Properties predicted by machine learning for real and hypothetical materials.

Crystal  Method  Remark  n-type Schottky barrier [eV]
film of Ti₂In₅ on 4H-SiC(0001)  ML-r²SCAN with HSE06 band edges  this method failed a lab check  1.23